Surrogate-model predictions

wurtzite AlN, C_Al-Zn_Al complex by surrogate HSE06 => binding energy (positive if they attract) (C_Al(+1) + Zn_Al(0) → C_Al–Zn_Al(+1)) 0.88 eV
HfZrO4 (space group Pc), Sc_Hf-Si_Zr complex, an ordered alloy by estimated HSE06 => complex binding energy for total charge +1 0.36 eV
4H-SiC (space group P63mc), Te on the Si sublattice as a nearest neighbour of C on the Si sublattice by estimated HSE06 => binding energy (positive if they attract) (C_Si(0) + Te_Si(+1) → C_Si–Te_Si(+1)) 0.51 eV
diamond-cubic Ge, Sb occupying one Ge site paired with the Ru-on-Ge substitution at nearest-neighbour distance by ML-predicted HSE06 => equilibrium binding energy at mid-gap 0.11 eV
wurtzite GaN, nearest-neighbor pair of a Cl interstitial and a Be atom occupying a Ga site by estimated HSE06 => energy lowering upon pairing, Be_Ga(0) + Cl_i(+1) → Be_Ga–Cl_i(+1) 1.46 eV
monoclinic HfO2 (space group P21/c), nearest-neighbor pair of an extra, interstitial Cu atom and interstitial Cu by ML-predicted HSE06 => binding energy of the complex formed via Cu_i(+1) + Cu_i(+1) → Cu_i–Cu_i(+2) 0.14 eV
zinc-blende GaP, substitutional Ge on the Ga site as a nearest neighbour of Te on the P sublattice by ML-predicted HSE06 => binding energy (positive if they attract) (between neutral defects) -0.12 eV
zinc-blende GaAs (space group F-43m), carbon on the gallium site next to a Zr_Ga substitution by estimated HSE06 => binding energy for all-neutral constituents 0.76 eV
C (space group Fd-3m), nearest-neighbor pair of interstitial H and Sb replacing a C atom by ML-predicted HSE06 => equilibrium binding energy at the conduction band's bottom 1.16 eV
alpha-Al2O3, Mg on Al's site next to interstitial Li by ML-HSE06 => binding energy, neutral complex from neutral partners 7.96 eV
InGaZnO4 (space group P2/m), Cd-on-Zn substitution adjacent to La at a site normally held by Ga, an ordered alloy by ML-predicted HSE06 => Fermi-level-dependent binding energy at mid-gap 0.06 eV
α-quartz SiO2, substitutional Li on the Si sublattice beside Hf at a Si site by ML-HSE06 => complex binding energy with E_F at the valence band's top 1.67 eV